According to ML-r2SCAN, GdGaF$_6$ (gadolinium gallium fluoride) in R$\bar{3}$ has a VB1–VB2 splitting in the spin channel of the VBM of 0.001 eV.

According to ML-PBEsol, Li3MnNi3H8Pt in I-4 has a density of 6.37 g cm⁻³.

According to ML-r²SCAN+rVV10, Ca$_5$Bi$_3$F (calcium bismuth fluoride) in I4/mcm has a specific heat c$_v$ at 298 K of 0.253 J/(g K).

According to ML-r2SCAN, LaSi6Tc2Ge2Sb3Ru6 in P3m1 has a D(E$_F$) of 0.234 per eV per atom.

At the ML-HSE06 level, Mg$_2$AgAlPo$_4$ in I$\bar{4}$2m shows a predicted minimum vertical band gap in the presence of SOC of 0.85 eV.

According to ML-r²SCAN+rVV10, K$_2$Li$_2$PaSe$_4$ (potassium lithium protactinium selenide) in Pbcm has a Debye temperature from the first moment of the phonon density of states of 301 K.

At the ML-r2SCAN level, intermetallic Zr$_2$AlSn$_8$ in P4/mmm shows a volume-normalized absorption cross section of a small nanosphere in water (700–1350 nm) of 3.00 μm²/μm³.

According to ML-r2SCAN, intermetallic ErFeGa$_2$ in R3m (remark: 4f moments left out) has a lowest energy among non-FM spin configurations, referenced to FM of -24 meV per magnetic atom.

At the ML-r2SCAN level, ScNiB (scandium nickel boride) in P$\bar{6}$m2 shows an energy of the lowest plasmon mode of 14.0 eV.

According to ML-r²SCAN+rVV10, Ba$_2$Al$_3$O$_6$ (barium aluminum oxide) in I$\bar{4}$3m has an atomic volume of 17.3 Å³/atom.

At the ML-r2SCAN level, Ba13Ag11Pd3Rh2 in Ima2 shows a volume-normalized absorption cross section of a small nanosphere in water (700–1350 nm) of 7.94 μm²/μm³.

According to ML-r²SCAN with spin–orbit coupling, Rb$_2$KH$_3$ (rubidium potassium hydride) in Immm has a spin-splitting parameter α of the conduction band of 0.0000 eV Å.